These calculated values have been blurred a little, so none is exact

approximate HSE predicts that hafnium-site strontium next to hafnium-site yttrium in monoclinic HfO2 (remark: the host may rearrange around Sr_Hf–Y_Hf(-1); the host may rearrange around Sr_Hf(0)) has a binding energy ((Sr_Hf-Y_Hf)^- formed from Sr_Hf^0 + Y_Hf^-, energy released on pairing) of -0.06 eV.